Rough figures, taken from calculations and perturbed at random.

Result for Sb migration by the interstitial mechanism in YOF (R-3m, rhombohedral, charge +5) (remark: r2SCAN's barrier changed by +0.55 eV from the smaller supercell to the larger, so it may not be converged in the cell's size; In r2SCAN a form with the displaced host atom further from the guest, or the host further rearranged, lies up to 0.5 eV below the lowest compact form; In r2SCAN the search met a form with two or more host atoms on other elements' sites, 2.2 eV under the path's top; The r2SCAN search in 96 sites also met a path whose top is at only about 1.3 eV; The lowest form's or the saddle's largest moves, in the smaller cell and then in HSE06, add up to over 0.8 Å, so HSE06's value is less sure), approximate r²SCAN level, migration barrier (within the (0 0 1) plane): 2.5 eV.
Going by approximate r2SCAN+rVV10 with HSE06 band edges, the valence offset (film less substrate) for Pm-3m RbAu(110) on Pm-3m CsPbBr3(110) should be 1.2 eV.
With the approximate r²SCAN functional, the metastable transition level above valence band (-1/-2) for interstitial O next to interstitial O in β-Ga2O3 (C2/m) works out to 1.8 eV.
Density functional theory with approximate r²SCAN puts the binding energy (positive if they attract) (Hf_La(+1) + v_La(-3) → Hf_La–v_La(-2)) for a pair made of La-site Hf and a La vacancy in A-type lanthanum oxide at about 0.56 eV.
Note that the approximate r²SCAN segregation energy (from the interior of InP) for the fluorine interstitial at the interface between In0.5Ga0.5As and the InP(001) substrate (areal density 0.72 × 10¹⁴ cm⁻²) is about -0.12 eV.
Entry for a pair made of In-site Hf and an O vacancy in bixbyite indium oxide (Ia-3): approximate r²SCAN lowest energy found relative to the nearest pair (charge +3, 4.78 Å apart) = about -0.47 eV.
With exchange and correlation described by approximate r²SCAN, the migration barrier (along [0 0 1]) for interstitial Mn diffusion in tetragonal hafnium silicate (I41/amd, zircon-type, charge state 0, unpaired electrons: 3) is about 0.2 eV.
When a pair made of O-site N and In-site W in bixbyite indium oxide is treated with approximate HSE06, the binding energy (positive if they attract) (between neutral defects) is 2.64 eV.
In the case of R-3m Ba3V2O8(01-12) on Pnma CaSnO3(001), the valence offset (film less substrate) from approximate r2SCAN+rVV10 with HSE06 band edges is about -0.2 eV.
Property: lowest energy found relative to the nearest pair (charge -2, 3.64 Å apart); system: N on O's site next to Na on Mg's site in MgO (Fm-3m); approximate r²SCAN value: -0.76 eV.
